Surrogate-model predictions

{"compound": "rock-salt InTe (110) deposited on SnSe (100) (Pnma)", "method": "ML-estimated r2SCAN+rVV10", "remark": "this method failed a lab check: work of separation", "separation work [J m⁻²]": 0.4}
{"compound": "monoclinic NbTe₂ (201̄) deposited on bcc Li (110)", "method": "ML-estimated r2SCAN+rVV10", "separation work [J m⁻²]": 1.6}
{"compound": "Pm-3m FeRh(100) on P4/nmm TaMoN(001)", "method": "ML-estimated r2SCAN+rVV10", "separation work [J m⁻²]": 3.3}
{"compound": "V (110)–PtSi (011) (MnP structure) interface", "method": "ML-estimated r2SCAN+rVV10", "remark": "this method has passed no lab check, and failed one on pairs that react", "ideal work of separation (W_sep) [J m⁻²]": 4}
{"compound": "fcc Al (110) deposited on kagome CoSn (101̄0)", "method": "ML-estimated r2SCAN+rVV10", "separation work [J m⁻²]": 2.6}
{"compound": "tetragonal Ni₃P (101) deposited on trigonal V₆C₅ (0001)", "method": "ML-estimated r2SCAN+rVV10", "separation work [J m⁻²]": 4.2}
{"compound": "K(110) on CaWO4(112) (scheelite structure)", "method": "ML-estimated r2SCAN+rVV10", "remark": "this method failed a lab check: a work of adhesion's change between two substrates", "ideal work of separation (W_sep) [J m⁻²]": 0.6}
{"compound": "orthorhombic LiC (101) deposited on orthorhombic MgSiN₂ (100)", "method": "ML-estimated r2SCAN+rVV10", "separation work [J m⁻²]": 1.4}
{"compound": "hexagonal AuSn (101̄0) deposited on orthorhombic BaPd (010)", "method": "ML-estimated r2SCAN+rVV10", "separation work [J m⁻²]": 1.5}
{"compound": "CsCl-type NdZn (110) deposited on tetragonal RbAlF₄ (001)", "method": "ML-estimated r2SCAN+rVV10", "remark": "this method failed a lab check: work of separation", "separation work [J m⁻²]": 0.2}
{"compound": "tetragonal FePt (101) deposited on cubic Ge (110)", "method": "ML-estimated r2SCAN+rVV10", "remark": "this method failed a lab check: work of separation", "separation work [J m⁻²]": 2.5}
{"compound": "tetragonal MnGa (001) deposited on orthorhombic ScGe (001)", "method": "ML-estimated r2SCAN+rVV10", "separation work [J m⁻²]": 2.7}
{"compound": "orthorhombic Ir₃Si₄ (100) deposited on cubic SrMnO₃ (100)", "method": "ML-estimated r2SCAN+rVV10", "remark": "this method failed a lab check: work of separation", "separation work [J m⁻²]": 3.1}
{"compound": "W (110)–Y-terminated YB₂ (0001) (aluminium diboride structure) interface", "method": "ML-estimated r2SCAN+rVV10", "remark": "this method has passed no lab check, and failed one on pairs that react", "ideal work of separation (W_sep) [J m⁻²]": 3.3}
{"compound": "monoclinic Ga₂Se₃ (010) deposited on tetragonal HgCdTe₂ (001) [zincblende (100)]", "method": "ML-estimated r2SCAN+rVV10", "separation work [J m⁻²]": 0.3}
{"compound": "CsCl-type PrCd (110) deposited on orthorhombic YFeO₃ (001)", "method": "ML-estimated r2SCAN+rVV10", "remark": "this method failed a lab check: work of separation", "separation work [J m⁻²]": 2.5}